Tb deposited on AlN(0001) by ML-r2SCAN => interfacial energy 0.1 J m-2